1. CaRuO4 (space group I41/amd): ML-r²SCAN zero point energy 62.6 meV/atom
2. zirconium iron nickel antimonide (Zr2FeNiSb2) (space group I-42d, no. 122): ML-r²SCAN zero point energy 34.1 meV/atom
3. Fe2Co5RuPt12 intermetallic (space group P-62c, no. 190): ML-r²SCAN zero point energy 27.2 meV/atom
4. Ge8Ir4S3O21 (space group C2/c, no. 15): ML-r²SCAN zero point energy 74.4 meV/atom
5. NaHg2InSe4 (space group I-42m): ML-r2SCAN+rVV10 zero point energy 21.7 meV/atom
6. Sc2TeO6 (space group P21/c, no. 14): ML-r²SCAN zero point energy 74.1 meV/atom
7. yttrium cobalt silicide (YCo5Si) (space group Cmcm, no. 63): ML-r²SCAN zero point energy 38.0 meV/atom
8. GeO (space group C2/c, no. 15): ML-r2SCAN+U zero point energy 54.5 meV/atom
9. calcium chromium fluoride (CaCrF6) (space group Fm-3m, no. 225): ML-r2SCAN+U zero point energy 52.5 meV/atom
10. Ba3Bi2H2O5 (space group I4/mmm, no. 139): ML-r²SCAN zero point energy 61.7 meV/atom
11. Li3ZnIn3Sn5 (space group R3m): ML-r²SCAN zero point energy 24.5 meV/atom
12. Cs6Zr2Be3PoO12 (space group Cc, no. 9): ML-r²SCAN zero point energy 59.9 meV/atom
13. BaLaO2Cl (space group P21, no. 4): ML-r2SCAN+rVV10 zero point energy 38.0 meV/atom
14. Sr3Ga9AgTe2As6S2 (space group P1, no. 1): ML-r2SCAN+rVV10 zero point energy 28.4 meV/atom
15. LaHf7Ir intermetallic (space group C2/c, no. 15): ML-r²SCAN zero point energy 19.4 meV/atom
16. Na4AlGaGe2S8 (space group I-4, no. 82): ML-r²SCAN zero point energy 38.4 meV/atom
17. SnTeO4 (space group Cmmm, no. 65): ML-r²SCAN zero point energy 63.2 meV/atom
18. YZnGa3SiSn2O11 (space group I-4m2, no. 119): ML-r2SCAN+rVV10 zero point energy 67.7 meV/atom
19. zinc gold fluoride (ZnAuF6) (space group P-1, no. 2): ML-r2SCAN+U+rVV10 zero point energy 49.3 meV/atom
20. PbCrTeO6 (space group C2/c, no. 15): ML-r²SCAN zero point energy 68.4 meV/atom
21. thorium scandium titanium hydride (ThScTiH3) (space group Immm, no. 71): ML-r²SCAN zero point energy 105 meV/atom
22. CsGeBi (space group C2221, no. 20): ML-r²SCAN zero point energy 15.6 meV/atom
23. lutetium scandium tantalum oxide (LuScTa2O8) (space group P2, no. 3): ML-r²SCAN zero point energy 68.8 meV/atom
24. Sr12AlSiSe10 (space group P1, no. 1): ML-r2SCAN+rVV10 zero point energy 22.9 meV/atom